Surrogate-model predictions

ML-estimated r2SCAN+rVV10 predicts that R-3m AgInO2(01-12) covered by Fm-3m Rh2P(110) (remark: this method failed a lab check: work of separation) has a work of separation of 1.26 J/m².

ML-estimated r2SCAN+rVV10 gives P-6m2 TaN(10-10) covered by Pbcn V2C(111) a work of separation of 3.51 J/m².

ML-estimated r2SCAN+rVV10 predicts that the thortveitite-type Y2Si2O7(110)–Au(001) interface (remark: this method failed a lab check: a work of adhesion's change between two substrates) has a work of separation of 0.73 J/m².

ML-estimated r2SCAN+rVV10 gives the rock salt-type CaO(110)–La(001) interface (remark: this method failed a lab check: a work of adhesion's change between two substrates) a work of separation of 1.56 J/m².